Within ML-r2SCAN+rVV10 with HSE06 band edges, a cubic HfC(100) contact on chalcopyrite MgGeP2(110) (remark: this method failed a lab check) is found to have a Φ_Bn of 1.03 eV.

PuAgBaTe3 in Cmcm, orthorhombic was studied in ML-r2SCAN+rVV10, where its bulk modulus K equals 36.2 GPa.